Calculated results with some random noise added

{"compound": "hexagonal La2O3", "system": "complex of the oxygen vacancy and a vacant oxygen site", "method": "approximate HSE06", "energy lowering upon pairing, v_O(0) + v_O(+1) → v_O–v_O(+1) [eV]": 0.02}
{"compound": "bulk hexagonal BN", "system": "V_B-V_N pair", "method": "approximate HSE06", "remark": "v_B can rearrange into a lower defect", "pair binding energy at total charge -1 [eV]": 5.7}
{"compound": "diamond cubic Si", "system": "Ge_Si-V_Si complex", "method": "approximate HSE06", "energy of the 0/-1 transition above the valence band top [eV]": 1.11}
{"compound": "quartz-type GeO2", "system": "Hf_Ge-P_Ge pair", "method": "approximate HSE06", "remark": "the host may rearrange around Hf_Ge–P_Ge(-1); the host may rearrange around P_Ge(-1)", "fixed-charge binding energy (q = -1) [eV]": 1.22}
{"compound": "monoclinic ZrO2", "system": "La_Zr-H_i complex", "method": "approximate HSE06", "remark": "the host may rearrange around La_Zr–H_i(+2); the host may rearrange around La_Zr(+1)", "fixed-charge binding energy for La_Zr(+1) + H_i(+1) → La_Zr–H_i(+2) [eV]": -0.08}
{"compound": "Hf0.5Zr0.5O2 in hafnia's polar orthorhombic form, with Hf and Zr in alternate (001) planes", "system": "Sr_Hf substitutional defect paired with Ta substituting for Hf at nearest-neighbour distance", "method": "approximate HSE06", "remark": "some electrons of Sr_Hf–Ta_Hf(-5) may be the host's own; Sr_Hf–Ta_Hf(-5) may not be converged; Sr_Hf–Ta_Hf(-6) can rearrange into a lower defect; some electrons of Sr_Hf–Ta_Hf(-6) may be the host's own; Sr_Hf–Ta_Hf(-6) may not be converged", "ε(-5/-6) measured down from the conduction band edge [eV]": -0.13}
{"compound": "germanium", "system": "complex of substitutional In on the Ge sublattice and substitutional Sn on the Ge sublattice", "method": "approximate HSE06", "binding energy (positive if they attract) (Fermi level at the conduction band's bottom) [eV]": -0.06}
{"compound": "bixbyite In2O3", "space_group": "Ia-3", "system": "nearest-neighbor pair of an O interstitial and a Ga atom occupying an In site", "method": "approximate HSE06", "binding energy with pair and constituents neutral [eV]": 0.22}
{"compound": "2H-WS2", "space_group": "P63/mmc", "system": "Ta in place of one W atom beside C replacing a S atom", "method": "approximate HSE06", "association energy for C_S(-1) + Ta_W(-1) → C_S–Ta_W(-2) [eV]": -0.97}
{"compound": "ZrSiO4", "space_group": "I41/amd", "system": "Al on Si's site next to Al on Si's site", "method": "approximate HSE06", "E_B (neutral) [eV]": 0.63}
{"compound": "fluorite CaF2", "system": "O substituting for F paired with Y substituting for Ca", "method": "approximate HSE06", "binding energy (positive if they attract) (O_F(0) + Y_Ca(+1) → O_F–Y_Ca(+1)) [eV]": 0.3}
{"compound": "zinc-blende GaAs", "space_group": "F-43m", "system": "N_As-Li_i complex", "method": "approximate HSE06", "binding energy associated with N_As(0) + Li_i(+1) → N_As–Li_i(+1) [eV]": -0.23}
{"compound": "monoclinic HfO2", "space_group": "P21/c", "system": "complex of a Ta atom occupying a Hf site and Y at a Hf site", "method": "approximate HSE06", "-1/-2 charge-state transition energy above the VBM [eV]": 5.75}
{"compound": "zinc-blende SiGe", "system": "substitutional P on the Ge site and substitutional Sn on the Ge site side by side, an ordered alloy", "method": "approximate HSE06", "remark": "P_Ge–Sn_Ge(+1) can rearrange into a lower defect; Sn_Ge(0) can rearrange into a lower defect", "complex binding energy with E_F at the conduction band's bottom [eV]": 0.06}
{"compound": "zinc-blende InP", "system": "Si on the In sublattice next to an empty In lattice site", "method": "approximate HSE06", "remark": "Si_In–v_In can rearrange into a lower defect", "transition level above valence band (-1/-2) [eV]": 0.98}
{"compound": "CuAu-type InGaAs2", "system": "Si occupying one Ga site adjacent to a vacant As site, an ordered alloy", "method": "approximate HSE06", "complex binding energy for total charge +1 [eV]": 0.17}
{"compound": "4H-SiC", "system": "substitutional Cl on the C site as a nearest neighbour of P occupying one Si site", "method": "approximate HSE06", "pair binding energy at total charge +2 [eV]": 1.29}
{"compound": "2H-WSe2", "space_group": "P63/mmc", "system": "O_Se-P_Se pair", "method": "approximate HSE06", "thermodynamic charge transition level (0/-1) from the valence band [eV]": -0.39}
{"compound": "wurtzite GaN", "space_group": "P63mc", "system": "Al on Ga's site next to Fe on Ga's site", "method": "approximate HSE06", "pair binding energy (Al_Ga(0) + Fe_Ga(-1) → Al_Ga–Fe_Ga(-1)) [eV]": -0.17}
{"compound": "wurtzite BeO", "system": "N(i), q = -1", "method": "approximate HSE06", "migration barrier (in all three dimensions) [eV]": 2.22}
{"compound": "β-Si3N4", "space_group": "P63/m", "system": "Si_N substitution paired with Ti substituting for Si", "method": "approximate HSE06", "remark": "some electrons of Si_N–Ti_Si(-3) may be the host's own", "binding energy (positive if they attract) (Si_N(-1) + Ti_Si(-2) → Si_N–Ti_Si(-3)) [eV]": -0.68}
{"compound": "zinc-blende ZnSe", "system": "In_Zn-H_i complex", "method": "approximate HSE06", "pair binding energy at total charge 0 [eV]": 0.89}
{"compound": "MgO", "system": "Pt(i), q = 0, rock-salt", "method": "approximate r2SCAN", "activation energy for migration (in all three dimensions) [eV]": 1.07}
{"compound": "Sc2O3", "space_group": "Ia-3", "system": "H migration by the interstitial mechanism, bixbyite, charge +1", "method": "approximate r2SCAN", "activation energy for migration (in all three dimensions) [eV]": 1.22}